compound  functional  remark  W$_{sep}$ [J m-2]
Fe(110)/baddeleyite-type HfO$_2$(001) interface  ML-r²SCAN+rVV10  this method failed a lab check  1.9
Ta(110) on SnO2(101) (rutile structure)  ML-r²SCAN+rVV10  this method failed a lab check  4.6
Ta(110)/Sr$_2$TiO$_4$(001) interface  ML-r²SCAN+rVV10  this method failed a lab check  1.6
Cu(001)/LaScO$_3$(010) interface  ML-r²SCAN+rVV10  this method failed a lab check  1.4